Estimated by a model fitted to DFT

{"formula": "wurtzite AlN", "case": "substitutional Te on the N site next to a single Cr interstitial", "xc": "ML-predicted HSE06", "remark": "shallow levels aren't counted", "transition level above valence band (+4/+3) [eV]": 0.13}
{"formula": "α-quartz SiO2", "case": "Ca substituting for Si beside C at a Si site", "xc": "estimated HSE06", "remark": "shallow levels aren't counted", "transition level above valence band (+2/+1) [eV]": 0.44}
{"formula": "sapphire (Al2O3)", "case": "nearest-neighbour configuration of the Be-on-Al substitution and Mo at a site normally held by Al", "xc": "estimated HSE06", "pair binding energy for a Fermi level at the conduction band's bottom [eV]": -0.6}
{"formula": "MgO", "sg": "Fm-3m", "case": "magnesium vacancy paired with interstitial nickel", "xc": "ML-estimated HSE06", "binding energy (positive if they attract) (v_Mg(-2) + Ni_i(+2) → v_Mg–Ni_i(0)) [eV]": 3.31}
{"formula": "h-BN", "sg": "P63/mmc, hexagonal", "case": "substitutional Ge impurity at the B site neighboring vanadium at an interstitial site", "xc": "ML-estimated hybrid DFT (HSE06)", "binding energy (positive if they attract) (Fermi level at mid-gap) [eV]": 1.82}
{"formula": "C", "case": "interstitial Mo atoms with charge +1, diamond-cubic", "xc": "ML-estimated HSE06", "migration barrier [eV]": 3.35}
{"formula": "wurtzite GaN", "sg": "P63mc", "case": "complex of substitutional In on the Ga sublattice and a C_i interstitial", "xc": "surrogate HSE06", "binding energy at E_F = the conduction band's bottom [eV]": 0.07}
{"formula": "monoclinic HfO2", "case": "N on O's site next to Sn on Hf's site", "xc": "ML-predicted HSE06", "binding energy of the complex formed via N_O(+4) + Sn_Hf(0) → N_O–Sn_Hf(+4) [eV]": 0.36}